Machine-learning estimates, not calculations

formula  system  theory  remark  result
baddeleyite-type hafnia  pair made of Se replacing O and Si replacing Hf  ML-HSE06 hybrid DFT  shallow levels aren't counted  (+2/+4) defect level above the top of the valence band 1.63 eV
hexagonal gallium nitride  pair made of Cd replacing Ga and a Mn interstitial defect  surrogate HSE06 hybrid DFT  shallow levels aren't counted  (0/+1) defect level above the top of the valence band 2.18 eV